ML estimates for possibly hypothetical materials.

crystal & space group & theory & result \\
\hline
Tl2SiV2O6 & P-1 & ML-r²SCAN shifted to the HSE06 gap & birefringence Δn at long wavelengths 0.201 \\
cubic TiRu(100)/spinel ZnAl$_{2}$S$_{4}$(110) interface & - & ML-r²SCAN+rVV10 & smallest cross-interface atomic separation 2.32 Å \\
La2ZrPd4Ge3 & P-4m2 & ML-r²SCAN & position of the reflectivity dip 534 nm \\
CsCrZnTe$_{3}$ & I4 & ML-HSE06 & below-gap reflectance 0.232 \\